Q: What does ML-r²SCAN give for a neutral Fe vacancy defect (VFe) in Ti5Fe3 (space group Cmmm) (in the iron-rich limit)?
A: The defect formation enthalpy ΔH_f is 1.62 eV.

Q: What does ML-r2SCAN with HSE06's shift give for non-crystalline 54.7ZrO2-11.7Ta2O5-21.2MgO-12.3SiO2 (mol%) (remark: a learned potential made the glass; this method failed a lab check)?
A: The estimated Tauc optical gap is 5.07 eV.

Q: What does ML-HSE06 + spin-orbit coupling give for GaAsP (18.75% P)/In0.3125Al0.6875As0.1875P0.8125 grown on GaAs(001) (remark: this method failed a lab check)?
A: The electron barrier from the first layer into the second layer is -0.05 eV.

Q: What does ML-r2SCAN+rVV10 give for non-crystalline 57.1SiO2-28.6ZrO2-9.1La2O3-5.1B2O3 (mol%) (remark: a learned potential made the glass)?
A: The E_form is -3.24 eV per atom.

Q: What does ML-r2SCAN+rVV10 with HSE06 band edges give for InS(100) contacted by hexagonal La(0001) (remark: this method failed a lab check)?
A: The electron Schottky barrier is 0.12 eV.

Task: estimate the ML-r²SCAN result for crystalline MgNi deposited on amorphous ZrO2 (remark: a learned potential made the glass).
Answer: work of separation W_sep without relaxation 2.81 J/m²

Q: What does ML-r²SCAN give for BiZn2AsN4 (space group Pc) (temperature: 300)?
A: The isotopically pure average lattice thermal conductivity at room temperature (r2SCAN, BTE) is 8.8 W/(m K).

Q: What does ML-r²SCAN give for ScTc on amorphous HfO2 (remark: a learned potential made the glass)?
A: The work of separation W_sep without relaxation is 3.76 J/m².

Task: estimate the ML-r2SCAN+rVV10 result for non-crystalline 75SiO2-11.9B2O3-8.8Al2O3-4.4Ga2O3 (mol%) (remark: a learned potential made the glass).
Answer: E_form -2.84 eV per atom

Task: estimate the ML-HSE06 + spin-orbit coupling result for InGaAs (62.5% In)/Zn0.1875Mg0.8125S0.3125Se0.4375Te0.25 grown on MgS(001) (remark: this method failed a lab check).
Answer: hole barrier from the first layer into the second layer 1.17 eV

Q: What does ML-r2SCAN with HSE06 band edges give for LaZn5/diamond(100) (remark: this method failed a lab check)?
A: The electron Schottky barrier is 4.39 eV.

Task: estimate the ML-r2SCAN+rVV10 result for a (010)-oriented ordered Sn0.25Ge0.75Te surface (space group Pmn2_1).
Answer: E_surf 0.30 J/m²